| compound | symmetry | functional | result |
|---|---|---|---|
| Zr3Se4 | P63/m | ML-r2SCAN+rVV10 | plasma frequency ωp 1.71 eV |
| K2AgPbBr5 | Cmc21 | ML-r2SCAN+rVV10 | ΔHf -1.33 eV/atom |